Approximate values: calculated results with some random noise added.

The value we adopt for the approximate HSE06 hybrid DFT migration barrier Em in the [0 0 1] direction of Li hopping between interstitial positions in β-silicon nitride (P63/m, #176, charge state +1) is 0.31 eV.
Q: What is the approximate r2SCAN meta-GGA ΔE relative to the closest pair (lowest found, q = +2, d = 5.13 Å) for Si on In's site next to Sn on In's site in bixbyite In2O3 (Ia-3)? A: about 0.2 eV.
For a system consisting of Sc on Al's site next to Y on Al's site in wurtzite AlN (P63mc), the approximate HSE06 hybrid DFT (-1/0) defect level above the top of the valence band is about 5.62 eV.
When a vertical MgBr2/MoS2 heterostructure of monolayers is treated with approximate r2SCAN+rVV10 with HSE06 band edges, the conduction-band edge of MgBr2 above that of MoS2 is about 1.87 eV.
Note on Hf hopping between interstitial positions in wurtzite beryllium oxide (P63mc, #186, charge state +4): migration energy barrier Em parallel to the (0 0 1) plane with approximate HSE06 hybrid DFT is 2.2 eV.
For LiB3O5(100) deposited on AlN(11-20), we find the approximate r2SCAN+rVV10 interfacial work of separation to be 1.92 J/m2.
The entry for the GaP/Si(001) heterojunction with As replacing an interfacial Si atom (sheet concentration of 1.69×10¹⁴ atoms/cm²) records the approximate HSE06 hybrid DFT energy at the substitutional site in the second Si atomic layer relative to the main interface site as about 0.0 eV.
Going by approximate r2SCAN meta-GGA, the Qd for Pt migration by the vacancy mechanism in Ir (Fm-3m, fcc, on Ir's site, paired with a vacancy of Ir) should be 4.2 eV.
With the approximate r2SCAN (Ansatz, on a learned potential's structure, mesh ang: 32) functional, the mean segregation energy ΔE_seg per point defect for a Σ13(320) grain boundary in Mo (second structure) with C at interstitial site 1 works out to -2.17 eV.
Within the approximate r2SCAN (Ansatz, on a learned potential's structure, mesh ang: 32) approximation, the mean segregation energy ΔE_seg per point defect for a Σ11(332) GB in Rh (configuration 2) containing interstitial C (site 1) and H (site 2), with S and C substituting for Rh at the open and compressed sites, respectively takes the value -0.18 eV.
Using approximate r2SCAN+rVV10, we find that the interfacial work of separation for orthorhombic perovskite BaTiO3(100) deposited on LiCl(100) is 0.58 J/m2.
The short answer is that the approximate HSE06+SOC conduction-band edge of In0.6875Al0.3125As above that of AlSb for AlSb/In0.6875Al0.3125As on In0.6875Al0.3125As(001) is about -0.5 eV.
The (0/+2) defect level below the bottom of the conduction band for the C-B pair (C_N–B_Al) in AlN (aluminum nitride), according to approximate HSE06 hybrid DFT, is 4.2 eV.
